Every entry in this file is a machine-learned estimate of what the listed functional would return, not a calculated or measured result. Some random noise has been added.

The ML-predicted HSE06 prediction for the defect-pair binding energy (all species neutral, positive for attraction) of the Ge-on-Zn substitution as a nearest neighbour of one Cl atom in an interstitial position in ZnSe is 2.49 eV.
With exchange and correlation described by ML-predicted HSE06, the association energy (energy released on pairing, with all species neutral) for an interstitial Ag atom in the first coordination shell of the N-on-C substitution in 4H-SiC is about 1.48 eV.
If ML-predicted HSE06 is used for 3C-SiC containing Be at a site normally held by Si and the Pt_i defect as nearest neighbours, the resulting pair dissociation energy (energy needed to split the neutral pair into isolated neutral defects) is 5.01 eV.
We report the ML-predicted HSE06 pair binding energy for Cl at an interstitial site with the Ca_Cu substitutional defect as its nearest neighbour in cuprite Cu2O (remark: all defects neutral) as 2.5 eV.
The defect-pair binding energy for the 1NN complex of Ag at an interstitial site with the N_O substitutional defect in tetragonal SrTiO3 (remark: all defects neutral), according to ML-predicted HSE06, is 2.9 eV.
In the case of the first-neighbour pair formed by the H-on-C substitution and Ag at a site normally held by Si in SiC (F-43m), the neutral complex binding energy from ML-predicted HSE06 is 2.7 eV.
With exchange and correlation described by ML-predicted HSE06, the binding energy (separated minus paired, all defects neutral) for a complex of Hf substituting for In and Mn at an interstitial site at nearest-neighbour separation in InGaAs2 is 1.1 eV.
For one Na atom in an interstitial position immediately neighbouring Zr substituting for In in crystalline InGaZnO4, with Ga and Zn ordered in rows, we find the ML-predicted HSE06 pairing energy (isolated neutral defects minus neutral pair, positive if bound) to be about 0.5 eV.
ML-predicted HSE06 predicts the pair binding energy (neutral charge states, negative if unbound) for the first-neighbour pair formed by the Ni_i defect and a single P atom replacing B in zinc-blende BAs to be 1.6 eV.
